ML estimates for possibly hypothetical materials:

| formula | space group | system | method | remark | result |
|---|---|---|---|---|---|
| IrP3O9 | Cc, monoclinic | pair of P_Ir and Ir_P antisite defects, charge: 0 | ML-r²SCAN | - | formation energy of a close antisite pair 4.1 eV |
| GeSiTeSe glass (atomic ratio Ge:Si:Te:Se = 21:11:13:55) | - | - | an ML model of a learned potential | - | density 4.0 g/cm^3 |
| Na3AgN4F2 | P2/m, monoclinic | - | ML-r²SCAN | - | B0 31 GPa |
| W2SiS6 | P63mc, hexagonal | - | ML-r2SCAN+rVV10 | - | effective mass of electrons 0.6 mₑ |
| CaAlAsO | P63mc, hexagonal | pair of Al_Ca and Ca_Al antisite defects, charge: 0 | ML-r²SCAN | - | formation energy of a close antisite pair 4.2 eV |
| Pt2Si on ZnO (000-1) | - | - | ML-r²SCAN | - | interfacial energy 0.2 J/m^2 |
| C10H15ClN4OSZn | P-1, triclinic | O_i center | ML-r2SCAN with HSE06 band edges | further charges may be stable | charge-state transition level (1+/0) referenced to the VBM 0.5 eV |
| Cu alloyed with Mg (T = 850 K) | - | - | ML-r²SCAN | - | intergranular segregation free energy -0.4 eV |
| TiCu2O3 | P21/m, monoclinic | (001) surface | ML-r2SCAN+U+rVV10 | - | surface energy per unit area 0.6 J/m^2 |
| V2PtAuAl2 | P-6m2, hexagonal | - | ML-r²SCAN | - | plasma energy 2.8 eV |
| crystalline In3Ti on amorphous Al2O3 | - | - | ML-r²SCAN | a learned potential made the glass; this method failed a lab check | effective gate work function φm,eff 4.0 eV |
| amorphous Si73Ca16B11 oxynitride with 8% N | - | - | ML-r2SCAN+rVV10 | a learned potential made the glass | Young modulus 69 GPa |
| MnRu | Pm-3m | (110) surface | ML-r²SCAN | - | workfunction 4.6 eV |
| Pb6Se5S | C2/m, monoclinic | - | ML-r2SCAN+rVV10 | without LO-TO splitting | highest phonon wavenumber at q = 0 (without LO–TO splitting) 159 1/cm |
| LaY2DySn4 | R-3m | - | ML-r²SCAN | - | B0 61 GPa |
| Ba11Ca3Nb8Sn4O42 | Pm, monoclinic | - | ML-r²SCAN | - | B0 146 GPa |
| ZrNCl monolayer contacted by 1T-TaS2 | - | - | ML-r2SCAN+rVV10 with HSE06 band edges | this method failed a lab check | electron barrier height 0.7 eV |
| monolayer BiOBr on TaN(110) | - | - | ML-r2SCAN+rVV10 | - | unrelaxed work of adhesion 1.6 J/m^2 |
| Fm-3m NaBr(110) on P213 FeSi(100) | - | - | ML-r2SCAN+rVV10 | this method failed a lab check | interface separation energy 0.7 J/m^2 |
| Li2SeGa | F-43m, cubic | (331) surface | ML-PBEsol | - | surface energy per unit area 0.4 J/m^2 |
| HgMn3Te4 | I-42m | Sb on Te's site, in the growth that favours it most | ML-r2SCAN+rVV10 with HSE06 band edges | further charges may be stable | defect formation energy with EF halfway between the VBM and CBM 1.0 eV |
| ZrPdVCo3 | P63mc, hexagonal | - | ML-PBEsol | - | modulus of rigidity 83 GPa |
| WSSe monolayer (Se side down) contacted by HfTe2 | - | - | ML-r2SCAN+rVV10 with HSE06 band edges | this method failed a lab check | electron barrier height 1.5 eV |
| Cs2Pb(SO4)2 | R-3m, rhombohedral | - | ML-HSE06 | - | estimated bandgap energy 6.0 eV |
| Mg5OS4 | R-3m, rhombohedral | (11-26) surface | ML-r2SCAN+rVV10 | - | ionization potential (IP) 5.4 eV |
| Ba2GeS4 | Pnma | - | ML-r2SCAN+rVV10 | - | average linear thermal expansion coefficient at 300 K 19 ppm/K |
| BaLaMg2Se5 | P4/mmm | - | ML-r2SCAN+rVV10 | - | modulus of rigidity 25 GPa |
| Hg3(PO4)Cl | P213, cubic | - | ML-HSE06 | - | static dielectric constant ε0 14 |
| Ta–Al–Zr–Hf–O glass (16.1 at.% Ta, 5.7 at.% Al, 5.7 at.% Zr, 4.1 at.% Hf and 68.4 at.% O) | - | - | ML-r²SCAN | a learned potential made the glass | static dielectric constant 17 |
| Ge–Sc–O–N glass (22 at.% Ge, 15.9 at.% Sc, 51 at.% O and 11.2 at.% N) | - | - | an ML model of a learned potential | - | density 3.9 g/cm^3 |
| Zr15Ti4Re2O9 | P31m, trigonal | - | ML-HSE06 | - | estimated bandgap energy 0.0 eV |
| Ca in Al at 700 K | - | - | ML-r²SCAN | - | intergranular segregation free energy -1.1 eV |